Learned estimates of DFT results:

With ML-DFT-r2SCAN, we obtain for orthorhombic LaAgSn₂ (space group Pmm2) a bulk modulus B of 64 GPa.
Calculations on Sr7BiW16O48 (space group P1) with ML-r²SCAN+U yield a bulk modulus B of 89 GPa.
With ML-DFT-r2SCAN, we obtain for hexagonal NaTi₂N₃ (space group P6₃/mmc) a bulk modulus B of 164 GPa.
Calculations on cubic Li₇La₃U₂₁Cu (space group Pm3̄) with ML-DFT-r2SCAN yield a bulk modulus B of 66 GPa.
Calculations on trigonal Nb₄Ca₂O (space group P3̄m1) with ML-DFT-r2SCAN yield a bulk modulus B of 78 GPa.
Calculations on monoclinic BeSiAsP (space group Cc) with ML-r²SCAN+D4 yield a bulk modulus B of 92 GPa.
With ML-DFT-r2SCAN, we obtain for tetragonal Li₂Al₂GaW₃ (space group I4̄m2) a bulk modulus B of 144 GPa.
Calculations on monoclinic Zr₄CoBiSbAu₃Se (space group C2) with ML-DFT-PBEsol yield a bulk modulus B of 126 GPa.